According to ML-r²SCAN, YMn4GaAl2 (space group R-3m) has a bare plasma frequency ωpl of 3.01 eV.
At the ML-r²SCAN level, Cs6H3ClF2 (space group C2/m) shows a r2SCAN electronic dielectric constant of 2.57.
At the ML-HSE level, SrAg2O4 (space group I41/a) shows a high-frequency dielectric constant of 6.03.
At the ML-r2SCAN+rVV10 level, BiPd2Te3 (space group P3m1) shows an incompressibility of 64 GPa.
At the ML-r2SCAN+rVV10 with HSE06 band edges level, the AlTi4N3(0001) (P63/mmc)/SrSnO3(010) (Pnma) interface (remark: this method failed a lab check) shows an electron Schottky barrier of -0.13 eV.
According to ML-HSE, the (111) surface of Cs2PdH4 (space group P42/mnm) (from the bulk band edges) has an IP of 4.88 eV.
According to ML-r²SCAN, the neutral cadmium vacancy in CdHf6N4 (space group Cmcm) (Cd-rich chemical potentials) has a defect formation energy of 1.68 eV.
According to ML-r2SCAN+rVV10, KBiWMoO8 (space group C2) has a hole effective mass of 2.43 m₀.